| Compound | Space group | Case | Method | Valence band maximum below the vacuum level [eV] |
|---|---|---|---|---|
| CaPtSiO5(201) slab | P2_12_12_1 | from the bulk band edges | ML-r2SCAN | 6.30 |